{"compound": "germanium-silicon-selenium-sulfur glass (10 at.% Ge, 17 at.% Si, 18 at.% Se and 55 at.% S)", "method": "ML-DFT (r2SCAN)", "remark": "a learned potential made the glass", "static dielectric constant": 5.22}
{"compound": "Sr-Al-W-O glass (cation ratio Sr:Al:W = 44:32:24)", "method": "ML-DFT (r2SCAN)", "remark": "a learned potential made the glass", "static dielectric constant": 10.4}
{"compound": "Ta-Ti-Ge-O glass (cation ratio Ta:Ti:Ge = 66:17:17)", "method": "ML-DFT (r2SCAN)", "remark": "a learned potential made the glass", "static dielectric constant": 17.1}
{"compound": "SiB2.333 glass (density 2.815 g/cm³)", "method": "ML-DFT (r2SCAN)", "remark": "a learned potential made the glass", "static dielectric constant": 22.3}
{"compound": "germanium-antimony-tellurium glass (5 at.% Ge, 16 at.% Sb and 79 at.% Te)", "method": "ML-DFT (r2SCAN)", "remark": "a learned potential made the glass", "static dielectric constant": 41.3}
{"compound": "Bi41.8B3.6O27.3N27.3 glass", "method": "ML-DFT (r2SCAN)", "remark": "a learned potential made the glass", "static dielectric constant": 28.0}
{"compound": "amorphous Si87C10H3 at 2.175 g/cm³", "method": "ML-DFT (r2SCAN)", "remark": "a learned potential made the glass", "static dielectric constant": 16.3}
{"compound": "amorphous Ir72Fe20Si8 oxide", "method": "ML-DFT (r2SCAN)", "remark": "a learned potential made the glass", "static dielectric constant": 13.6}